{"formula": "Mg3SbAs", "sg": "P-42m", "case": "As vacancy, in the growth that favours it most", "xc": "ML-r2SCAN+rVV10 with HSE06 band edges", "remark": "further charges may be stable", "formation energy in the -1 charge state with the Fermi level at the valence band maximum [eV]": 3.61}
{"formula": "WTe₂", "sg": "P6₃/mmc", "case": "V_W, under the most favorable growth conditions for the defect", "xc": "ML-r2SCAN+rVV10 with HSE06 band edges", "remark": "further charges may be stable", "formation energy in the -1 charge state with the Fermi level at the valence band maximum [eV]": 3.46}
{"formula": "Mn₃Cu₆Si₃Pb₂S₁₆", "sg": "P1̄", "case": "Ni_Si, under the most favorable growth conditions for the defect", "xc": "ML-r2SCAN with HSE06 band edges", "remark": "further charges may be stable", "formation energy in the -1 charge state with the Fermi level at the valence band maximum [eV]": 1.65}
{"formula": "Ag₂HgGeSe₄", "sg": "Pmn2₁", "case": "Ag_Hg, under the most favorable growth conditions for the defect", "xc": "ML-r2SCAN+rVV10 with HSE06 band edges", "remark": "further charges may be stable", "formation energy in the -1 charge state with the Fermi level at the valence band maximum [eV]": 0.55}
{"formula": "ordered Mg₀.₅Hg₀.₅S", "sg": "P4̄m2", "case": "F_S, under the most favorable growth conditions for the defect", "xc": "ML-r2SCAN with HSE06 band edges", "remark": "further charges may be stable", "formation energy in the -1 charge state with the Fermi level at the valence band maximum [eV]": 3.27}
{"formula": "Ba₂Mg₃F₁₀", "sg": "C2/m", "case": "O_F, under the most favorable growth conditions for the defect", "xc": "ML-r2SCAN with HSE06 band edges", "remark": "further charges may be stable", "formation energy in the -1 charge state with the Fermi level at the valence band maximum [eV]": 6.08}
{"formula": "Ra₂BiSbO₆", "sg": "R3̄", "case": "Sb_Bi, under the most favorable growth conditions for the defect", "xc": "ML-r2SCAN with HSE06 band edges", "remark": "further charges may be stable", "formation energy in the -1 charge state with the Fermi level at the valence band maximum [eV]": 3.42}
{"formula": "Cu2Al2SeS3", "sg": "C2", "case": "Tm on Cu's site, in the growth that favours it most", "xc": "ML-r2SCAN with HSE06 band edges", "remark": "further charges may be stable", "formation energy in the -1 charge state with the Fermi level at the valence band maximum [eV]": 6.81}
{"formula": "KNaRu2O6", "sg": "P4/mmm", "case": "interstitial H, in the growth that favours it most", "xc": "ML-r2SCAN with HSE06 band edges", "remark": "further charges may be stable", "formation energy in the -1 charge state with the Fermi level at the valence band maximum [eV]": 3.28}
{"formula": "GaS", "sg": "R3̄m", "case": "O_S, under the most favorable growth conditions for the defect", "xc": "ML-r2SCAN+rVV10 with HSE06 band edges", "remark": "further charges may be stable", "formation energy in the -1 charge state with the Fermi level at the valence band maximum [eV]": 3.17}
{"formula": "Sr₃AlP₃", "sg": "Cmce", "case": "Hᵢ, under the most favorable growth conditions for the defect", "xc": "ML-r2SCAN+rVV10 with HSE06 band edges", "remark": "further charges may be stable", "formation energy in the -1 charge state with the Fermi level at the valence band maximum [eV]": 2.60}
{"formula": "In2Ta3Cl9", "sg": "C2/m", "case": "S on Cl's site, in the growth that favours it most", "xc": "ML-r2SCAN+rVV10 with HSE06 band edges", "remark": "further charges may be stable", "formation energy in the -1 charge state with the Fermi level at the valence band maximum [eV]": 1.11}
{"formula": "Al₂TiO₅", "sg": "Cmcm", "case": "Co_Al, under the most favorable growth conditions for the defect", "xc": "ML-r2SCAN with HSE06 band edges", "remark": "further charges may be stable", "formation energy in the -1 charge state with the Fermi level at the valence band maximum [eV]": 3.35}
{"formula": "ordered Mg₀.₇₅Hg₀.₂₅Te", "sg": "P4̄3m", "case": "Al_Mg, under the most favorable growth conditions for the defect", "xc": "ML-r2SCAN+rVV10 with HSE06 band edges", "remark": "further charges may be stable", "formation energy in the -1 charge state with the Fermi level at the valence band maximum [eV]": 3.19}
{"formula": "Zn₂BeO₃", "sg": "Imm2", "case": "Hᵢ, under the most favorable growth conditions for the defect", "xc": "ML-r2SCAN with HSE06 band edges", "remark": "further charges may be stable", "formation energy in the -1 charge state with the Fermi level at the valence band maximum [eV]": 5.73}
{"formula": "Au₂TiSe₃", "sg": "C2/m", "case": "V_Se, under the most favorable growth conditions for the defect", "xc": "ML-r2SCAN with HSE06 band edges", "remark": "further charges may be stable", "formation energy in the -1 charge state with the Fermi level at the valence band maximum [eV]": 2.43}
{"formula": "Ca₂TiSnSi₂O₁₀", "sg": "P1̄", "case": "Ni_Si, under the most favorable growth conditions for the defect", "xc": "ML-r2SCAN with HSE06 band edges", "remark": "further charges may be stable", "formation energy in the -1 charge state with the Fermi level at the valence band maximum [eV]": 4.58}
{"formula": "SrSnF6", "sg": "R-3", "case": "Cr on Sn's site, in the growth that favours it most", "xc": "ML-r2SCAN with HSE06 band edges", "remark": "further charges may be stable", "formation energy in the -1 charge state with the Fermi level at the valence band maximum [eV]": 5.12}
{"formula": "RbBSe₃", "sg": "P2₁/c", "case": "N_Se, under the most favorable growth conditions for the defect", "xc": "ML-r2SCAN+rVV10 with HSE06 band edges", "remark": "further charges may be stable", "formation energy in the -1 charge state with the Fermi level at the valence band maximum [eV]": 3.93}
{"formula": "Sc₂O₃", "sg": "P2₁/c", "case": "F_O, under the most favorable growth conditions for the defect", "xc": "ML-r2SCAN with HSE06 band edges", "remark": "further charges may be stable", "formation energy in the -1 charge state with the Fermi level at the valence band maximum [eV]": 6.25}
{"formula": "Cu₃NbTe₄", "sg": "P4̄3m", "case": "Ho_Nb, under the most favorable growth conditions for the defect", "xc": "ML-r2SCAN+rVV10 with HSE06 band edges", "remark": "further charges may be stable", "formation energy in the -1 charge state with the Fermi level at the valence band maximum [eV]": 2.52}
{"formula": "KY₂Po₃Cl", "sg": "P2₁/m", "case": "Sn_Y, under the most favorable growth conditions for the defect", "xc": "ML-r2SCAN+rVV10 with HSE06 band edges", "remark": "further charges may be stable", "formation energy in the -1 charge state with the Fermi level at the valence band maximum [eV]": 1.51}
{"formula": "MoSe₂", "sg": "P6₃/mmc", "case": "Nb_Mo, under the most favorable growth conditions for the defect", "xc": "ML-r2SCAN+rVV10 with HSE06 band edges", "remark": "further charges may be stable", "formation energy in the -1 charge state with the Fermi level at the valence band maximum [eV]": 0.38}
{"formula": "V2PdO6", "sg": "C2/m", "case": "Pd on V's site, in the growth that favours it most", "xc": "ML-r2SCAN+rVV10 with HSE06 band edges", "remark": "further charges may be stable", "formation energy in the -1 charge state with the Fermi level at the valence band maximum [eV]": 3.67}